Properties predicted by machine learning for possibly hypothetical materials (not calculations):

Calculations on Zr2Ti31Al25Te2 (Imm2) with ML-r2SCAN yield a permittivity at 633 nm (ε2) of 22.1.
With ML-r2SCAN, we obtain for CaPbPd (P-62m, No. 189) a permittivity at 633 nm (ε2) of 17.8.